Estimates for ideal, clean interfaces

[ML-r2SCAN+rVV10] ZrN (100) [Fm-3m] on top of Pr2O2Te (101) [I4/mmm] (remark: this method failed a lab check: work of separation): interfacial work of separation = 0.86 J/m^2
[ML-r2SCAN+rVV10] TlCl (110) [Pm-3m] on top of Y2O3 (110) [Ia-3]: interfacial work of separation = 1.08 J/m^2
[ML-r2SCAN+rVV10] PdAs2 (110) [Pa-3] on top of Ni3P (110) [I-4]: interfacial work of separation = 2.01 J/m^2
[ML-r2SCAN+rVV10] Pb (111)/ZnGa2O4 (001) interface (remark: this method failed a lab check: a work of adhesion's change between two substrates): interfacial work of separation = 0.83 J/m^2
[ML-r2SCAN+rVV10] Cr3Si (100) [Pm-3n] on top of CuS (0001) [P63/mmc]: interfacial work of separation = 3.38 J/m^2
[ML-r2SCAN+rVV10] Pm-3m ErMg(111) on Pm-3m NbIr3(111): interfacial work of separation = 3.99 J/m^2
[ML-r2SCAN+rVV10] Mg2Ge (111) [Fm-3m] on top of ZrMo2O8 (20-1) [C2/c]: interfacial work of separation = 1.16 J/m^2
[ML-r2SCAN+rVV10] NdTe (100) [Fm-3m] on top of Cu3Sn (021) [Pmmn]: interfacial work of separation = 1.35 J/m^2
[ML-r2SCAN+rVV10] Mo2GaC (0001) [P63/mmc] on top of RbHoO2 (0001) [R-3m] (remark: this method failed a lab check: work of separation): interfacial work of separation = 0.42 J/m^2
[ML-r2SCAN+rVV10] I4/mcm Nb5Ge3(110) on Fm-3m Pb(100): interfacial work of separation = 2.09 J/m^2
[ML-r2SCAN+rVV10] Sb (0001) [R-3m] on top of BaZnF4 (110) [Cmc21] (remark: this method failed a lab check: work of separation): interfacial work of separation = 0.3 J/m^2
[ML-r2SCAN+rVV10] Pr2O3 (110) [Ia-3] on top of Cu3TaSe4 (110) [P-43m]: interfacial work of separation = 1.12 J/m^2